Rough figures, taken from calculations and perturbed at random.

Approximate HSE06 E$_{CBM}$ - E(−3/−1) for S$_{O}$-v$_{Ga}$ in β-Ga$_{2}$O$_{3}$ (C2/m, monoclinic) (remark: S_O–v_Ga can rearrange into a lower defect): 0.86 eV.
The entry for C$_{S}$-v$_{W}$ in 2H-WS$_{2}$ records the approximate HSE06 E$_{CBM}$ - E(−2/−1) as 0.4 eV.
Going by approximate HSE06, the E$_{CBM}$ - E(−1/0) for S$_{N}$-Sc$_{Al}$ in AlN (remark: at or just beyond a band edge in HSE06) should be about -0.38 eV.
In the approximate HSE06 description of C$_{O}$-C$_{Si}$ in low quartz (SiO$_{2}$), the E$_{CBM}$ - E(+1/+2) is 6.27 eV.
